These calculated values have been blurred a little, so none is exact

approximate DFT-HSE06 gives W on the Hf site neighboring Ca on the Hf site in monoclinic hafnium dioxide [P2₁/c] an association energy ((Ca_Hf-W_Hf)¹⁻ from Ca_Hf²⁻ + W_Hf¹⁺, > 0 is attractive) of 0.58 eV.